Machine-learning estimates, not calculations

orthorhombic CaAg(001) covered by cubic ScPt(111); ML-estimated r²SCAN+rVV10; work per unit area to separate the interface into two free surfaces: 2.13 J/m²
orthorhombic CoB(001) covered by 1T'-MoTe₂(001); ML-estimated r²SCAN+rVV10; work per unit area to separate the interface into two free surfaces: 1.11 J/m²
trigonal BaMg₂P₂(0001) covered by cubic HfW₂(100); ML-estimated r²SCAN+rVV10 (remark: this method failed a lab check: work of separation); work per unit area to separate the interface into two free surfaces: 2.75 J/m²
hexagonal Ti₂GaC(0001) covered by rhombohedral SrSn₂As₂(0001); ML-estimated r²SCAN+rVV10; work per unit area to separate the interface into two free surfaces: 2.03 J/m²
I4/m Ti5Te4(110) on I-42m Cu2CdGeTe4(110); ML-estimated r²SCAN+rVV10 (remark: this method failed a lab check: work of separation); work per unit area to separate the interface into two free surfaces: 0.81 J/m²
Pm-3m TbMg(100) on I4/mcm CoSn2(100); ML-estimated r²SCAN+rVV10; work per unit area to separate the interface into two free surfaces: 2.59 J/m²
rhombohedral InF₃(0001) covered by orthorhombic CoB(001); ML-estimated r²SCAN+rVV10 (remark: this method failed a lab check: work of separation); work per unit area to separate the interface into two free surfaces: 1.29 J/m²
cubic TiC(100) covered by orthorhombic Mo₂C(111); ML-estimated r²SCAN+rVV10; work per unit area to separate the interface into two free surfaces: 3.68 J/m²
rhombohedral Ti₅Al₂C₃(0001) covered by cubic Laves phase PrPt₂(100); ML-estimated r²SCAN+rVV10; work per unit area to separate the interface into two free surfaces: 3.8 J/m²
cubic ScAs(100) covered by trigonal Sb₂Te(0001); ML-estimated r²SCAN+rVV10; work per unit area to separate the interface into two free surfaces: 0.59 J/m²
tetragonal Ba₂HfS₄(110) covered by cubic DyH₂(110); ML-estimated r²SCAN+rVV10 (remark: this method failed a lab check: work of separation); work per unit area to separate the interface into two free surfaces: 0.98 J/m²
cubic BaZrO₃(100) covered by NaCl-type ThGe(100); ML-estimated r²SCAN+rVV10 (remark: this method failed a lab check: work of separation); work per unit area to separate the interface into two free surfaces: 1.69 J/m²
bcc W(111) covered by orthorhombic Ru₄Si₃(001); ML-estimated r²SCAN+rVV10; work per unit area to separate the interface into two free surfaces: 5.34 J/m²
orthorhombic K₂PtS₂(011) covered by bcc W(110); ML-estimated r²SCAN+rVV10 (remark: this method failed a lab check: work of separation); work per unit area to separate the interface into two free surfaces: 0.96 J/m²
Sb(0001) bonded to fluorite-structured NiSi₂(111); ML-estimated r²SCAN+rVV10 (remark: this method has passed no lab check, and failed one on pairs that react); reversible work per unit area to separate the interface into two free surfaces: 0.66 J/m²
rhombohedral NaScO₂(0001) covered by trigonal Tm₂O₂S(0001); ML-estimated r²SCAN+rVV10; work per unit area to separate the interface into two free surfaces: 0.57 J/m²
hexagonal TaB₂(0001) covered by hexagonal Pd₂Si(112̄1); ML-estimated r²SCAN+rVV10; work per unit area to separate the interface into two free surfaces: 4.02 J/m²
C15 YRh₂(111) covered by hexagonal Ta₅N₆(0001); ML-estimated r²SCAN+rVV10; work per unit area to separate the interface into two free surfaces: 4.52 J/m²
Li(110) bonded to Mn5Si3-structured Ti₅Si₃(101̄0); ML-estimated r²SCAN+rVV10 (remark: this method has passed no lab check, and failed one on pairs that react); reversible work per unit area to separate the interface into two free surfaces: 1.97 J/m²
hexagonal Ta₂AlC(0001) covered by cubic LaMg(111); ML-estimated r²SCAN+rVV10; work per unit area to separate the interface into two free surfaces: 2.86 J/m²
rhombohedral SrCN₂(011̄2) covered by tetragonal V₃B₂(100); ML-estimated r²SCAN+rVV10 (remark: this method failed a lab check: work of separation); work per unit area to separate the interface into two free surfaces: 1.91 J/m²
wurtzite CuI(101̄0) covered by cubic Ir(110); ML-estimated r²SCAN+rVV10 (remark: this method failed a lab check: work of separation); work per unit area to separate the interface into two free surfaces: 2.26 J/m²
tetragonal Nb₅Ge₃(110) covered by CsCl-type SmRh(100); ML-estimated r²SCAN+rVV10; work per unit area to separate the interface into two free surfaces: 4.46 J/m²
α-CdP₂(010) covered by β-Ta₂N(101̄0); ML-estimated r²SCAN+rVV10 (remark: this method failed a lab check: work of separation); work per unit area to separate the interface into two free surfaces: 2.41 J/m²